Approximate values from a learned model (not first-principles results).

formula, space group, system, functional, surface energy [J/m2]
Bi3Al2La3O2, Cm, (0 1 0) surface, ML-DFT-PBEsol, 0.8
AlZn2Sc, Cmcm, (1 5 1) surface, ML-DFT (r2SCAN), 1.4
RbScO2, P212121, (100) surface, ML-DFT (r2SCAN), 0.9
Sr2Ag2Ba, Pnma, (1 1 2) surface, ML-DFT (r2SCAN), 0.5
SnCrAuTe5, P2/m, (2 0 -1) surface, ML-r2SCAN+rVV10, 0.3
Sr3Ba2As3H, P63cm, (11-20) surface, ML-DFT (r2SCAN), 0.7
CrZr4Si7, P-1, (2 0 -1) surface, ML-r2SCAN+rVV10, 1.9
In3GdS6, P21/m, (1 0 0) surface, ML-r2SCAN+rVV10, 0.6
InZn2AgSe4, Pc, (0 1 0) surface, ML-r2SCAN+rVV10, 0.4
AlFe7, I4/mmm, (0 0 1) surface, ML-DFT (r2SCAN), 2.3
SrCu2Al9, I41/amd, (001) surface, ML-DFT (r2SCAN), 0.9
La2SeO6, Pnnm, (110) surface, ML-DFT (r2SCAN), 0.8